ML-r2SCAN+D3 predicts that amorphous As32Si13Ge12S43 (remark: a learned potential made the glass) has an estimated energy gap excluding band tails of 1.9 eV.
ML-DFT-HSE06 predicts that amorphous Ge35Ga8Se57 (remark: a learned potential made the glass) has an estimated energy gap excluding band tails of 2.1 eV.